Predictions of a model fitted to DFT for real and hypothetical materials (not simulated directly).

Calculations on a vacant P site in O6P2Zn (C2/c, No. 15) with ML-HSE (remark: further charges may be stable) yield a transition level above valence band (0/-1) of 2.91 eV.
Calculations on a vacant Ca site in CaN6 (P2_1/m, No. 11) with ML-r²SCAN with HSE06 band edges (remark: further charges may be stable) yield a transition level above valence band (0/-1) of 1.21 eV.
Calculations on a C-for-P substitution in BaCuGe2P3 (P2_1/m, No. 11) with ML-r²SCAN with HSE06 band edges (remark: further charges may be stable) yield a transition level above valence band (0/-1) of 0.04 eV.
With ML-HSE, we obtain for Li on Sr's site in Sr5Ga6O14 (P21/c) (remark: further charges may be stable) a transition level above valence band (0/-1) of 0.86 eV.
Calculations on a Tm-for-Hf substitution in HfSe2 (P-3m1, No. 164) with ML-HSE (remark: further charges may be stable; 4f levels left out) yield a transition level above valence band (0/-1) of 0.00 eV.
Calculations on Sn on Sb's site in Sb2Te3 (R-3m) with ML-r²SCAN+rVV10 with HSE06 band edges (remark: further charges may be stable) yield a transition level above valence band (0/-1) of 0.00 eV.
Calculations on a S-for-F substitution in AsBaFMg (P4/nmm, No. 129) with ML-r²SCAN with HSE06 band edges (remark: further charges may be stable) yield a transition level above valence band (0/-1) of 0.53 eV.
Calculations on an I-for-Se substitution in As2CsSe3 (Pnma, No. 62) with ML-HSE (remark: further charges may be stable) yield a transition level above valence band (0/-1) of 1.43 eV.
Calculations on Ga on Se's site in CaCo4B2P2Se13 (I-42d) with ML-HSE (remark: further charges may be stable) yield a transition level above valence band (0/-1) of 1.38 eV.
Calculations on a vacant F site in F4Pt (Fdd2, No. 43) with ML-DD-RSH-CAM (remark: further charges may be stable) yield a transition level above valence band (0/-1) of 4.60 eV.
With ML-HSE, we obtain for Tl vacancy in TlCeP2S6 (P21/c) (remark: further charges may be stable) a transition level above valence band (0/-1) of 0.57 eV.
Calculations on a Be-for-Ra substitution in O6PbRa2Te (Fm-3m, No. 225) with ML-HSE (remark: further charges may be stable) yield a transition level above valence band (0/-1) of 2.56 eV.